Learned estimates of DFT results (not first-principles results).

- Y<sub>6</sub>Pt<sub>13</sub>Pd<sub>4</sub> (#229): ML-DFT-r2SCAN α<sub>V</sub>/3 at 300 K 10 ×10⁻⁶ K⁻¹
- EuIrAgH6 (F-43m): ML-DFT-r2SCAN estimated bandgap 0.1 eV
- amorphous Ga–Hf–O (21.4 at.% Ga, 15.5 at.% Hf and 63.1 at.% O): ML-r2SCAN+rVV10 (remark: a learned potential made the glass) ρ 7.2 g/cm3
- C2/c LaNbO4(22-1) on Pm-3m BaSnO3(100): ML-r2SCAN+rVV10 with HSE06 band edges valence band offset E<sub>v</sub>(film) − E<sub>v</sub>(substrate) -0.3 eV
- junction between β-(Al<sub>x</sub>Ga<sub>1−x</sub>)<sub>2</sub>O<sub>3</sub> (x = 0.375) and β-(Al<sub>x</sub>Ga<sub>1−x</sub>)<sub>2</sub>O<sub>3</sub> (x = 0.625), coherently strained to (010)-oriented β-AlGaO<sub>3</sub>: an ML model of a dielectric-dependent hybrid+SOC (remark: this method failed a lab check) conduction band offset E<sub>c</sub>(second layer) − E<sub>c</sub>(first layer) 0.5 eV
- Ba<sub>2</sub>NF(10-14)/Zn<sub>2</sub>SnO<sub>4</sub>(010) [spinel (110)] interface: ML-r2SCAN+rVV10 with HSE06 band edges valence band offset E<sub>v</sub>(film) − E<sub>v</sub>(substrate) 1.8 eV
- FePt5Bi (P4/mmm), (114) surface: ML-DFT-r2SCAN workfunction 4.9 eV
- MoS (#187): ML-DFT-PBEsol formation enthalpy -0.6 eV/atom
- Zn (#194), Ni at infinite dilution: ML-DFT-r2SCAN enthalpy of solution from the pure element -0.2 eV
- amorphous Si–Al–Sr–O–N (23.3 at.% Si, 11.2 at.% Al, 7.1 at.% Sr, 33.8 at.% O and 24.5 at.% N): ML-r2SCAN+rVV10 (remark: a learned potential made the glass) tensile modulus 125 GPa
- AgH<sub>11</sub>C<sub>16</sub>N<sub>6</sub>F<sub>8</sub> (#15): ML-r2SCAN+rVV10 hole effective mass m<sub>h</sub>* 6 m_e
- Cd<sub>3</sub>B<sub>13</sub>N<sub>15</sub> (#160): ML-DFT-r2SCAN ε<sub>∞</sub> (r2SCAN) 4.7